Approximate values from a learned model for materials that may not exist (not first-principles results)

## Al2GaSr2 (C2/m)
ML-r2SCAN results
plasma frequency: 2.63 eV